Surrogate-model predictions

| formula | system | functional | remark | result |
|---|---|---|---|---|
| 4H-carborundum | (S(Si)–Zn(C)) defect complex | estimated HSE | shallow levels aren't counted | trap depth Ec − Et (0/−) 0.14 eV |
| β-trisilicon tetranitride | (Ag(Si)–H(i)) defect complex | ML-HSE | shallow levels aren't counted | trap depth Ec − Et (+/0) 5.56 eV |